formula & symmetry & system & theory & average surface stress (f$_{xx}$ + f$_{yy}$)/2 (positive in tension) [N/m] \\
\hline
LaFe$_2$Si$_2$ & I4/mmm, tetragonal & (001) surface plane & ML-DFT-r2SCAN & 1.14 \\
Al$_3$Cu$_2$Er & P6/mmm, No. 191 & (11$\bar{2}$0) facet & ML-DFT-r2SCAN & 1.70 \\
CuHf$_2$B$_6$ & Pbam, No. 55 & (010) facet & ML-DFT-r2SCAN & 2.19 \\
Mg$_3$Ta$_6$S$_{11}$ & P2$_1$2$_1$2, orthorhombic & (010) surface plane & ML-DFT-r2SCAN & -0.48 \\
Hf$_2$C & P$\bar{3}$m1, trigonal & (10$\bar{1}$0) surface plane & ML-DFT-r2SCAN & 1.35 \\
NiS2 & Pa-3 & (100) surface & ML-DFT-r2SCAN & 1.88 \\
K$_3$SbS$_3$ & P2$_1$3, cubic & (210) surface plane & ML-r2SCAN+rVV10 & 0.06 \\
Sr5S3 & P63/mcm & (10-11) surface & ML-r2SCAN+rVV10 & 0.35 \\
BiAlO$_3$ & C2/c, monoclinic & (20$\bar{1}$) surface plane & ML-DFT-r2SCAN & 0.73 \\
MnSn(PO$_4$)$_2$ & P2$_1$/m, monoclinic & (100) surface plane & ML-DFT-r2SCAN & 0.02 \\
Cs2GaF5 & P4/mmm & (215) surface & ML-DFT-r2SCAN & 0.14 \\
FeCoB & Pnma, orthorhombic & (001) surface plane & ML-DFT-r2SCAN & 2.38 \\
Sr$_3$Nb$_3$Ge$_{10}$ & C2, monoclinic & (120) surface plane & ML-DFT-r2SCAN & 0.93 \\
SrCu$_2$SiS$_4$ & I222, orthorhombic & (112) surface plane & ML-r2SCAN+rVV10 & 0.78 \\
Ga5CBi4 & Immm & (010) surface & ML-DFT-r2SCAN & 0.47 \\
MgTi$_2$Cd$_2$SiO$_9$ & Pnma, orthorhombic & (100) surface plane & ML-DFT-r2SCAN & 0.10 \\
ScCr$_2$Si$_2$ & I4/mmm, tetragonal & (101) surface plane & ML-DFT-r2SCAN & -0.25 \\
Ca$_2$MgSbN & P4/mmm, tetragonal & (001) surface plane & ML-DFT-r2SCAN & 0.98 \\
Mn6O13 & Fmmm & (013) surface & ML-DFT-r2SCAN & 0.78 \\
Si & Fm$\bar{3}$m, cubic & (111) surface plane & ML-DFT-r2SCAN & 0.04 \\
SiTi$_2$N & Cmmm, orthorhombic & (100) surface plane & ML-DFT-r2SCAN & 1.84 \\
WO$_3$ & P31m, trigonal & (11$\bar{2}$0) surface plane & ML-DFT-r2SCAN & 0.85 \\
Ta$_2$Tc$_5$Ge$_2$ & P3m1, trigonal & (0001) surface plane & ML-DFT-r2SCAN & 2.64 \\
SrFeTa$_2$O$_7$ & P2$_1$/c, monoclinic & (010) surface plane & ML-r2SCAN+U & 0.20 \\